# Predictions of a model fitted to DFT for possibly hypothetical materials

Q: What does ML-r²SCAN+rVV10 give for a-S₆Se₉₄ (remark: a learned potential made the glass)?
A: The formation energy is 0.10 eV/atom.